Machine-learning estimates, not calculations

| Crystal | Theory | Remark | Work of separation [J m-2] |
|---|---|---|---|
| YMg (100) (Pm-3m) grown on CuInS2 (110) (I-42d) | ML-r2SCAN+rVV10 | this method failed a lab check: work of separation | 2.7 |
| I41md TaAs(103) on I4/mmm BaO2(110) | ML-r2SCAN+rVV10 | this method failed a lab check: work of separation | 0.46 |
| LaRhO3 (001) (Pnma) grown on CuInS2 (110) (I-42d) | ML-r2SCAN+rVV10 | - | 1.64 |
| Y4C5 (010) (Pbam) grown on Ca2Sn (100) (Pnma) | ML-r2SCAN+rVV10 | this method failed a lab check: work of separation | 1.42 |
| LaZn5 (10-10) (P6/mmm) grown on Ag (100) (Fm-3m) | ML-r2SCAN+rVV10 | - | 2.1 |
| RuAl(110) on OsB2(210) (ruthenium diboride structure) | ML-r2SCAN+rVV10 | this method has passed no lab check, and failed one on pairs that react | 3.79 |
| Cmcm TaB(001) on I4/mmm La2O2Te(101) | ML-r2SCAN+rVV10 | this method failed a lab check: work of separation | 1.44 |
| Pd16S7 (110) (I-43m) grown on YRh2 (110) (Fd-3m) | ML-r2SCAN+rVV10 | - | 3.44 |
| Pnma CoB(210) on Fm-3m YSe(100) | ML-r2SCAN+rVV10 | - | 2.42 |
| MoO2 (001) (P42/mnm) grown on HfRu (100) (Pm-3m) | ML-r2SCAN+rVV10 | - | 4.39 |
| Pnma PtSi(100) on Fm-3m ZrO2(111) | ML-r2SCAN+rVV10 | this method failed a lab check: work of separation | 1.84 |
| SiC (100) (F-43m) grown on BN (110) (F-43m) | ML-r2SCAN+rVV10 | - | 2.19 |
| Os(0001) on MgSiN2(100) (β-NaFeO2 structure) | ML-r2SCAN+rVV10 | this method failed its lab check | 2.57 |
| InVO4 (010) (Cmcm) grown on SrGa2Te4 (010) (Cccm) | ML-r2SCAN+rVV10 | - | 0.89 |
| F-43m LiZnP(110) on P4/nmm ThOTe(001) | ML-r2SCAN+rVV10 | - | 0.32 |
| CoGa (111) (Pm-3m) grown on Ti2InN (0001) (P63/mmc) | ML-r2SCAN+rVV10 | - | 4.97 |
| ZrN (100) (Fm-3m) grown on HfSiS (001) (P4/nmm) | ML-r2SCAN+rVV10 | - | 1.28 |
| CoSi2 (110) (Fm-3m) grown on ZrW2 (110) (Fd-3m) | ML-r2SCAN+rVV10 | - | 5.12 |
| Pnma HfSi(110) on Pm-3m HoTl(100) | ML-r2SCAN+rVV10 | - | 2.8 |
| AlInAs2 (100) (P-4m2) [zincblende (110)] grown on Ba3P4 (110) (Fdd2) | ML-r2SCAN+rVV10 | - | 0.75 |
| P6/mmm ZrB2(0001) on R-3m Ca2Pt3O8(0001) | ML-r2SCAN+rVV10 | this method failed a lab check: work of separation | 7.56 |
| TaB (111) (Cmcm) grown on Cu2GeTe3 (010) (Imm2) | ML-r2SCAN+rVV10 | - | 1.9 |
| NiGe (011) (Pnma) grown on Nb (110) (Im-3m) | ML-r2SCAN+rVV10 | - | 3.41 |
| ZrTe3 (001) (P21/m) grown on YGa2 (10-11) (P6/mmm) | ML-r2SCAN+rVV10 | - | 0.96 |